Surrogate-model predictions

formula & functional & remark & work of separation [J/m²] \\
\hline
film of Mo$_3$Ge(110) on Cu$_2$CdSiTe$_4$(110) & surrogate r²SCAN+rVV10 & this method failed a lab check: work of separation & 2.69 \\
film of Co$_2$MnSi(111) on In(110) & surrogate r²SCAN+rVV10 & - & 2.78 \\
TiB(210) (FeB type)/Rh(001) interface & surrogate r²SCAN+rVV10 & this method has passed no lab check, and failed one on pairs that react & 5.43 \\
film of Nb$_3$Se$_4$(11$\bar{2}$0) on In(110) & surrogate r²SCAN+rVV10 & - & 0.57 \\
P21/c Co2Al9(001) on Pm-3m ScPd3(100) & surrogate r²SCAN+rVV10 & - & 5.09 \\
film of LiGa(110) on YB$_{12}$(110) & surrogate r²SCAN+rVV10 & - & 2.47 \\
film of ZrSi(010) on GdTaO$_4$(001) & surrogate r²SCAN+rVV10 & this method failed a lab check: work of separation & 1.37 \\
film of Na$_2$HgO$_2$(001) on CsHgF$_3$(100) & surrogate r²SCAN+rVV10 & - & 1.02 \\
film of Fe$_3$O$_4$(100) on K$_2$Te(110) & surrogate r²SCAN+rVV10 & this method failed a lab check: work of separation & 0.71 \\
film of MgAu(100) on MgSb$_2$O$_6$(100) & surrogate r²SCAN+rVV10 & this method failed a lab check: work of separation & 2.91 \\
Fd-3m Bi2Ru2O7(110) on Pm-3m TiRe(110) & surrogate r²SCAN+rVV10 & - & 4.17 \\
Nb(110) on B2O3(01−11) (trigonal boria structure) & surrogate r²SCAN+rVV10 & this method failed a lab check: a work of adhesion's change between two substrates & 0.98 \\